Calculated results with some random noise added

A-lanthana, Zr(La)–Si(La) pair / approximate DFT-HSE06 (remark: the host may rearrange around Si_La–Zr_La(0); a level of Zr_La(0) may be missing) / pair binding energy (neutral pair from neutral constituents, energy released on pairing): 1.07 eV
h-BN (P63/mmc), C on B's site next to C on B's site / approximate DFT-HSE06 / E(+1/0) - E_VBM: 3.87 eV
α-quartz germania, interstitial arsenic (Asᵢ) diffusion, q = +3 / approximate DFT-r2SCAN / energy barrier for migration along [0 1 0]: 0.87 eV
wurtzite gallium(III) nitride, Zn(Ga)–Mn(Ga) pair / approximate DFT-HSE06 / pair binding energy (Mn(Ga)′ + Zn(Ga)′ ⇌ (Mn(Ga)–Zn(Ga))′′, energy released on pairing): -0.41 eV
α-Al2O3 (R-3c), C on Al's site next to a vacancy of O / approximate DFT-HSE06 (remark: C_Al–v_O can rearrange into a lower defect) / pair binding energy (EF at midgap, energy released on pairing): 1.61 eV
Y2O3 (Ia-3), Ta migration by the interstitial mechanism, bixbyite, charge +2, unpaired electrons: 3 / approximate DFT-HSE06 (remark: If the spin changes on the way, to 1 unpaired electrons, the barrier in r2SCAN could be as low as 2.12 eV; If the spin changes on the way, to 1 unpaired electrons, the barrier in HSE06 could be as low as 2.26 eV) / migration barrier for 3D diffusion: 2.61 eV
m-hafnia, Oᵢ–Oᵢ pair / approximate DFT-HSE06 (remark: O_i–O_i(0) is lower with its parts further apart) / E(+1/0) - E_VBM: 1.23 eV
periclase (magnesia), V(Mg)–Sc(Mg) pair / approximate DFT-HSE06 / pair binding energy (Sc(Mg)• + V(Mg)′ ⇌ (Sc(Mg)–V(Mg))×, energy released on pairing): 0.72 eV
monoclinic zirconium dioxide, V(O)–Cl(O) pair / approximate DFT-HSE06 / pair binding energy (Cl(O)× + V(O)′ ⇌ (Cl(O)–V(O))′, energy released on pairing): 0.29 eV
beta-silicon nitride (P6₃/m, hexagonal), Hᵢ–Ge(Si) pair / approximate DFT-HSE06 (remark: some electrons of Ge_Si–H_i(-3) may be the host's own) / pair binding energy (EF at the CBM, energy released on pairing): -1.26 eV
TaC (Fm-3m), Mn migration by the vacancy mechanism, rock-salt, on Ta's site, paired with a vacancy of Ta / approximate DFT-r2SCAN (remark: The lowest form has the vacancy as far from the guest as the definition allows, so they may repel, and be kept together only by the definition) / migration barrier for 3D diffusion: 4.83 eV
β-Ga2O3 (C2/m), Be on Ga's site next to C on O's site / approximate DFT-HSE06 / E(+3/+1) - E_VBM: 3.12 eV
low quartz (silicon dioxide), Ga(Si)–Al(Si) pair / approximate DFT-HSE06 / pair binding energy (Al(Si)′ + Ga(Si)′ ⇌ (Al(Si)–Ga(Si))′′, energy released on pairing): -1.24 eV
zinc-blende cadmium telluride, V(Cd)–F(Te) pair / approximate DFT-HSE06 / pair binding energy (EF at the CBM, energy released on pairing): 0.75 eV
hafnon (hafnium orthosilicate), Y(Hf)–Si(Hf) pair / approximate DFT-HSE06 / pair binding energy (Si(Hf)′ + Y(Hf)′ ⇌ (Si(Hf)–Y(Hf))′′, energy released on pairing): -0.25 eV
cubic carbon (Fd3̄m, cubic), P(C)–Be(C) pair / approximate DFT-HSE06 / pair binding energy (Be(C)′ + P(C)• ⇌ (Be(C)–P(C))×, energy released on pairing): 1.42 eV
3C-silicon carbide, bismuth–vacancy pair moving on the silicon sublattice, q = 0, unpaired electrons: 1 / approximate DFT-r2SCAN (remark: The lowest form's or the saddle's largest moves, in the smaller cell and then in HSE06, add up to over 0.8 Å, so HSE06's value is less sure) / migration barrier for 3D diffusion: 5.28 eV
diamond cubic silicon, Te(Si)–Te(Si) pair / approximate DFT-HSE06 / pair binding energy (Te(Si)• + Te(Si)• ⇌ (Te(Si)–Te(Si))••, energy released on pairing): 1.28 eV
zinc-blende InP (F-43m), C on P's site next to a vacancy of In / approximate DFT-HSE06 (remark: C_P–v_In(0) can rearrange into a lower defect; C_P–v_In can rearrange into a lower defect; v_In(0) can rearrange into a lower defect; the host may rearrange around v_In(0); v_In can rearrange into a lower defect) / pair binding energy (C(P)′ + V(In)× + h⁺ ⇌ (C(P)–V(In))×, energy released on pairing): 1.54 eV
monoclinic IGZO (P2/m, monoclinic), V(In)–Zn(Ga) pair, an ordered alloy / approximate DFT-HSE06 (remark: Zn_Ga–v_In(+1) can rearrange into a lower defect; the host may rearrange around Zn_Ga–v_In(+1); a lower state of Zn_Ga–v_In(+1) may be missing; Zn_Ga–v_In can rearrange into a lower defect; the host may rearrange around v_In(0)) / pair binding energy (Zn(Ga)• + V(In)× ⇌ (Zn(Ga)–V(In))•, energy released on pairing): 1.37 eV
diamond-cubic germanium, Sn(Ge)–B(Ge) pair / approximate DFT-HSE06 / pair binding energy (EF at midgap, energy released on pairing): 0.68 eV
bixbyite indium(III) oxide, interstitial manganese (Mnᵢ) diffusion, q = +3, unpaired electrons: 4 / approximate DFT-r2SCAN (remark: r2SCAN's barrier changed by +0.40 eV from the smaller supercell to the larger, so it may not be converged in the cell's size) / migration barrier for 3D diffusion: 1.04 eV
HfZrO4 (Pc), Al on Zr's site next to Ga on Hf's site, an ordered alloy / approximate DFT-HSE06 (remark: the host may rearrange around Al_Zr–Ga_Hf(0)) / E_CBM - E(0/-2): 4.02 eV
GaAs (F-43m), Ca migration by the vacancy mechanism, zinc-blende, on Ga's site, paired with a vacancy of Ga, charge -4 / approximate DFT-HSE06 (remark: The guest and the vacancy have formal charges of one sign, so they may repel, and be kept together only by the definition; The r2SCAN search in 216 sites also met a path whose top is at only about 1.9 eV; The lowest form's or the saddle's largest moves, in the smaller cell and then in HSE06, add up to over 0.8 Å, so HSE06's value is less sure) / migration barrier for 3D diffusion: 1.59 eV
CuAu-type In₀.₅Ga₀.₅As, Zn(Ga)–Zn(Ga) pair, an ordered alloy / approximate DFT-HSE06 / pair binding energy (neutral pair from neutral constituents, energy released on pairing): -0.11 eV
rock-salt titanium mononitride, cobalt–vacancy pair moving on the titanium sublattice / approximate DFT-r2SCAN (remark: The lowest form has the vacancy as far from the guest as the definition allows, so they may repel, and be kept together only by the definition) / migration barrier for 3D diffusion: 3.04 eV
B4 zinc(II) oxide, V(Zn) / approximate DFT-HSE06 / E(-1/-2) - E_VBM: 0.87 eV